Estimates for ideal, clean interfaces

At the ML-r²SCAN+rVV10 level, PdTe(10-11) grown on Zr2N2S(0001) (remark: this method failed a lab check: work of separation) shows a work per unit area to separate the interface into two free surfaces of 0.73 J m-2. According to ML-r²SCAN+rVV10, Rh(111) grown on Mn2Au(001) has a work per unit area to separate the interface into two free surfaces of 4.36 J m-2. At the ML-r²SCAN+rVV10 level, Tc(10-11) grown on LiTl(100) shows a work per unit area to separate the interface into two free surfaces of 2.39 J m-2. According to ML-r²SCAN+rVV10, P21/m Ir4Si5(001) on Pm-3m KMgH3(110) (remark: this method failed a lab check: work of separation) has a work per unit area to separate the interface into two free surfaces of 1.51 J m-2. According to ML-r²SCAN+rVV10, MgAu(110) grown on MgF2(101) (remark: this method failed a lab check: work of separation) has a work per unit area to separate the interface into two free surfaces of 0.97 J m-2. According to ML-r²SCAN+rVV10, Pd7Se4(110) grown on ZnGeN2(100) (remark: this method failed a lab check: work of separation) has a work per unit area to separate the interface into two free surfaces of 1.72 J m-2. At the ML-r²SCAN+rVV10 level, Ni2Ge(100) grown on Cu3Au(100) shows a work per unit area to separate the interface into two free surfaces of 3.2 J m-2. At the ML-r²SCAN+rVV10 level, Ta5N6(0001) grown on TbMg(111) shows a work per unit area to separate the interface into two free surfaces of 3.52 J m-2. At the ML-r²SCAN+rVV10 level, Pmmn Cu3Al(001) on Pnma Ir2Si(100) shows a work per unit area to separate the interface into two free surfaces of 3.99 J m-2. At the ML-r²SCAN+rVV10 level, V2GaC(0001) grown on CuSbS2(001) (remark: this method failed a lab check: work of separation) shows a work per unit area to separate the interface into two free surfaces of 3.26 J m-2. According to ML-r²SCAN+rVV10, P-3m1 SrMg2Bi2(0001) on R-3m Sb2Te3(0001) has a work per unit area to separate the interface into two free surfaces of 0.38 J m-2. According to ML-r²SCAN+rVV10, AuZn(100) grown on CdTe(110) (remark: this method failed a lab check: work of separation) has a work per unit area to separate the interface into two free surfaces of 0.86 J m-2.